According to ML-DFT-r2SCAN, Hf3Mn2Ni5Sb5 [Imm2] has a predicted E_g of 0.00 eV.
According to ML-DFT-r2SCAN, GdTc2Ge2 [I4/mmm] has a bulk elastic modulus of 138 GPa.